Predictions of a model fitted to DFT for materials that may not exist (not calculations)

Calculations on La2Mo2O13Se2 (#2) with ML-r²SCAN yield a CBM effective mass of 9 m0. Calculations on Na2PdTeS6 (R3) with ML-r²SCAN yield a CBM effective mass of 1.5 m0. With ML-r2SCAN+rVV10, we obtain for HgFr2Cl4 (#139) a CBM effective mass of 0.4 m0. With ML-r2SCAN+U, we obtain for Ga3OF5 (#1) a CBM effective mass of 0.8 m0. Calculations on Nd2Ca5F46As6 (#12) with ML-r2SCAN+rVV10 yield a CBM effective mass of 1.1 m0. Calculations on La2CoRhO6 (P21/c) with ML-r2SCAN+U yield a CBM effective mass of 2.0 m0. With ML-r2SCAN+rVV10, we obtain for Hf3Mn2S8 (#12) a CBM effective mass of 0.6 m0. With ML-r2SCAN+rVV10, we obtain for SnKH (#11) a CBM effective mass of 0.19 m0. Calculations on Tl3MnLi3F14 (#152) with ML-r²SCAN yield a CBM effective mass of 0.6 m0. Calculations on C11H14ClNO (P-1) with ML-r2SCAN+rVV10 yield a CBM effective mass of 6 m0. Calculations on C12H14AgF6N6As (#15) with ML-r2SCAN+rVV10 yield a CBM effective mass of 5 m0. With ML-r2SCAN+rVV10, we obtain for NH4BeCl3 (#1) a CBM effective mass of 0.5 m0. With ML-r²SCAN, we obtain for Na5AlO4 (P21/m) a CBM effective mass of 0.5 m0. With ML-r2SCAN, without spin-orbit coupling, over all directions, we obtain for C2H6N6 (#14) a CBM effective mass of 6 m0. Calculations on NaLuF4 (P21/m) with ML-r²SCAN yield a CBM effective mass of 0.6 m0. With ML-r2SCAN+rVV10, we obtain for ThCeBa2As4 (#10) a CBM effective mass of 12 m0. With ML-r2SCAN+rVV10, we obtain for HfNp3K3S8 (#166) a CBM effective mass of 0.5 m0. With ML-r²SCAN, we obtain for Ac3LaTm3TeAuO10 (#2) a CBM effective mass of 1.0 m0. Calculations on In2PuLaSe4 (P2/m) with ML-r2SCAN+rVV10 yield a CBM effective mass of 12 m0. With ML-r²SCAN, we obtain for Ca7Ba6F26 (#71) a CBM effective mass of 0.6 m0. With ML-r2SCAN+rVV10, we obtain for Y3SBr7 (#156) a CBM effective mass of 1.3 m0. Calculations on Cu7CaO8 (#84) with ML-r2SCAN+U yield a CBM effective mass of 3 m0. With ML-r2SCAN+rVV10, we obtain for C26H42Si2 (P-1) a CBM effective mass of 5 m0. With ML-r2SCAN+rVV10, we obtain for SrZrI6 (R-3) a CBM effective mass of 2.0 m0.